Estimates for ideal, clean interfaces

* ZrS(001)/PrN(100): ML-r2SCAN+rVV10 (remark: this method failed a lab check: work of separation) W_sep 1.5 J m⁻²
* HoAs(100)/NaErS2(10-14): ML-r2SCAN+rVV10 (remark: this method failed a lab check: work of separation) W_sep 1.4 J m⁻²
* Ti(10-10)/Li2PdO2(001): ML-r2SCAN+rVV10 (remark: this method failed a lab check: work of separation) W_sep 4.6 J m⁻²
* I4/mcm W2B(211) on R-3m NaYS2(10-14): ML-r2SCAN+rVV10 (remark: this method failed a lab check: work of separation) W_sep 1.6 J m⁻²
* BaPd(010)/CdSnAs2(110): ML-r2SCAN+rVV10 (remark: this method failed a lab check: work of separation) W_sep 1.2 J m⁻²
* Fe(100)/Pr2O2S(01-11): ML-r2SCAN+rVV10 (remark: this method failed a lab check: work of separation) W_sep 1.5 J m⁻²
* Pm-3m TiIr3(100) on P6/mmm AlB2(10-12): ML-r2SCAN+rVV10 W_sep 5.2 J m⁻²
* Sn(100)/NbPd3(101): ML-r2SCAN+rVV10 W_sep 2.9 J m⁻²